| Compound | Space group | Case | Method | Remark | Result |
|---|---|---|---|---|---|
| Cu (111) bonded to InTaO$_4$ ($\bar{1}$11) | - | - | ML-r²SCAN+rVV10 with HSE06 band edges | - | Schottky barrier Φ$_n$ 2.09 eV |
| C$_{13}$H$_{13}$FN$_2$O$_3$ (114) surface | P$\bar{1}$ | - | ML-r²SCAN+rVV10 | - | VBM depth below vacuum 5.55 eV |
| SiO$_2$/HfO$_2$ (amorphous, oxide dipole layer with Sc/Th = 75/25) | - | - | ML-r²SCAN | a learned potential made the glass; this method failed a lab check; the HfO2 is largely crystalline | V$_{th}$ shift -0.186 V |
| CsAg5Te3 | P42/mnm | Dy on Ag's site | ML-r²SCAN+rVV10 with HSE06 band edges | further charges may be stable; 4f levels left out | (1+/0) charge transition level above the VBM 0.50 eV |
| AgPt2Au3 | P4/mmm | - | ML-r²SCAN | - | direction-averaged coefficient of linear thermal expansion (CLTE) at 300 K 14.3 ppm/K |
| ScPt$_3$ on a Ge (001) substrate | - | - | ML-r²SCAN with HSE06 band edges | this method failed a lab check | Schottky barrier Φ$_n$ 0.53 eV |
| Ba3Si6O9N4 | P3 | (20-21) surface | ML-r²SCAN | - | VBM depth below vacuum 5.25 eV |
| In (101)/ML SnS | - | - | ML-r²SCAN+rVV10 with HSE06 band edges | this method failed a lab check | Schottky barrier Φ$_n$ 0.76 eV |
| interface of β-AlIn$_x$Ga$_{1-x}$O$_3$ (x = 0.25) with β-(In$_x$Ga$_{1-x}$)$_2$O$_3$ (x = 0.125), (001) orientation, at the in-plane lattice constant of β-Al$_{0.5}$In$_{0.25}$Ga$_{1.25}$O$_3$ | - | - | an ML model of a dielectric-dependent hybrid+SOC | this method failed a lab check | conduction-band edge of β-In$_{0.25}$Ga$_{1.75}$O$_3$ above that of β-AlIn$_{0.25}$Ga$_{0.75}$O$_3$ -0.68 eV |
| CaH$_{28}$C$_{16}$S$_2$O$_{16}$ (100) surface | P2/m | from the bulk band edges | ML-r²SCAN+rVV10 | - | VBM depth below vacuum 5.77 eV |
| PdMo | Pmma | Mo–Pd antisite pair, charge: 0 | ML-r²SCAN | - | E$_f$ (close antisite pair) 0.94 eV |
| Pd$_3$Ce$_2$Si$_3$ (001) surface | Pmmn | - | ML-r²SCAN | - | vacuum work function 2.87 eV |
| amorphous Te-Ge-Si (28 at.% Ge and 5 at.% Si, balance Te) | - | - | an ML model of a learned potential | - | density 5.15 g/cm^3 |
| titanium containing dissolved magnesium at 400 kelvin | - | - | ML-r²SCAN | - | segregation free energy at grain boundaries (ΔF$_{seg}$) -0.17 eV |
| Fe$_3$B$_4$ | I4/mmm | - | ML-r²SCAN, from the Fermi surface | - | ⟨ħω_p⟩ 3.47 eV |
| GaSr$_3$Na$_3$As$_4$ (10$\bar{1}$0) surface | P6$_3$mc | from the bulk band edges | ML-HSE | - | VBM depth below vacuum 2.61 eV |